Estimated by a model fitted to DFT

{"formula": "ZrRu(110)/YRh2(111) interface", "xc": "ML-predicted r²SCAN+rVV10", "separation work [J m-2]": 3.5}
{"formula": "Cu6Sn5(110)/ScRh3(110) interface", "xc": "ML-predicted r²SCAN+rVV10", "separation work [J m-2]": 3.6}
{"formula": "LiPb(01-12)/NaBr(110) interface", "xc": "ML-predicted r²SCAN+rVV10", "remark": "this method failed a lab check: work of separation", "separation work [J m-2]": 0.4}
{"formula": "Hf(10-11)/CoPt(101) interface", "xc": "ML-predicted r²SCAN+rVV10", "separation work [J m-2]": 4.8}
{"formula": "Cu3Au(111)/TiB(210) (FeB structure)", "xc": "ML-predicted r²SCAN+rVV10", "remark": "this method has passed no lab check, and failed one on pairs that react", "ideal work of separation (W_sep) [J m-2]": 3.5}
{"formula": "Ni3P(100)/BaO(100) interface", "xc": "ML-predicted r²SCAN+rVV10", "remark": "this method failed a lab check: work of separation", "separation work [J m-2]": 1.4}
{"formula": "ScNi2(110)/TaO2(110) interface", "xc": "ML-predicted r²SCAN+rVV10", "separation work [J m-2]": 3}
{"formula": "NiSi2(111)/Li2ZrF6(10-11) interface", "xc": "ML-predicted r²SCAN+rVV10", "remark": "this method failed a lab check: work of separation", "separation work [J m-2]": 0.3}
{"formula": "TiW(111) [bcc (111)]/Al5C3N(0001) interface", "xc": "ML-predicted r²SCAN+rVV10", "remark": "this method failed a lab check: work of separation", "separation work [J m-2]": 2.3}
{"formula": "cubic ZnS(100)/K2SiF6(110) interface", "xc": "ML-predicted r²SCAN+rVV10", "separation work [J m-2]": 0.3}
{"formula": "P4/nmm ZrSiSe(001) on Pnma SrGd2O4(001)", "xc": "ML-predicted r²SCAN+rVV10", "remark": "this method failed a lab check: work of separation", "separation work [J m-2]": 0.5}
{"formula": "Pnma SrZnO2(001) on P63/mmc K3As(0001)", "xc": "ML-predicted r²SCAN+rVV10", "separation work [J m-2]": 0.5}
{"formula": "Re(0001)/CoSi2(111) interface", "xc": "ML-predicted r²SCAN+rVV10", "separation work [J m-2]": 4.4}
{"formula": "Rh(110)/AgScO2(0001) interface", "xc": "ML-predicted r²SCAN+rVV10", "remark": "this method failed a lab check: work of separation", "separation work [J m-2]": 2.3}
{"formula": "Ru(10-10)/cubic GeTe(111) interface", "xc": "ML-predicted r²SCAN+rVV10", "remark": "this method failed a lab check: work of separation", "separation work [J m-2]": 2.6}
{"formula": "tetragonal YSi2(101)/Cr3C2(001) interface", "xc": "ML-predicted r²SCAN+rVV10", "separation work [J m-2]": 3.4}
{"formula": "Fm-3m Ni(100) on Immm Rb2PtS2(013)", "xc": "ML-predicted r²SCAN+rVV10", "remark": "this method failed a lab check: work of separation", "separation work [J m-2]": 1.7}
{"formula": "WSi2(001)/ThTe(110) interface", "xc": "ML-predicted r²SCAN+rVV10", "separation work [J m-2]": 2.6}
{"formula": "CuInSe2(101)/CdGeAs2(101) interface", "xc": "ML-predicted r²SCAN+rVV10", "separation work [J m-2]": 0.5}
{"formula": "AuSn(0001)/Ag(111) interface", "xc": "ML-predicted r²SCAN+rVV10", "separation work [J m-2]": 1.9}
{"formula": "ScVO4(110)/AlN(10-10) interface", "xc": "ML-predicted r²SCAN+rVV10", "separation work [J m-2]": 2.1}
{"formula": "Fddd TiSi2(010) on Pm-3m TaIr3(111)", "xc": "ML-predicted r²SCAN+rVV10", "separation work [J m-2]": 4.5}
{"formula": "TaC(100)/ScNiBi(110) interface", "xc": "ML-predicted r²SCAN+rVV10", "remark": "this method failed a lab check: work of separation", "separation work [J m-2]": 1.6}
{"formula": "Ta(100)/TbVO4(110) interface", "xc": "ML-predicted r²SCAN+rVV10", "remark": "this method failed a lab check: work of separation", "separation work [J m-2]": 2.4}